Machine-learning estimates, not calculations

Within ML-HSE06, a N–N defect pair (NO–NO) in ferroelectric orthorhombic hafnium oxide (remark: shallow levels aren't counted) is found to have a transition level ε(3+/2+) measured from the VBM of 1.72 eV.